ML-r2SCAN predicts that La3Zn7InAu3 (P1) has a formation enthalpy of -0.52 eV atom⁻¹.

ML-r2SCAN gives Cs2LiBiTe3(110) surface (#198) an ionization potential (IP) of 4.47 eV.